These calculated values have been blurred a little, so none is exact

crystal	case	functional	pairing energy for C<sub>O</sub><sup>•</sup> + Nb<sub>Hf</sub><sup>•</sup> -> (C<sub>O</sub>–Nb<sub>Hf</sub>)<sup>••</sup> (energy cost of separating the pair) [eV]
monoclinic HfO<sub>2</sub>	niobium-carbon pair (NbHf–CO)	approximate HSE06	1.25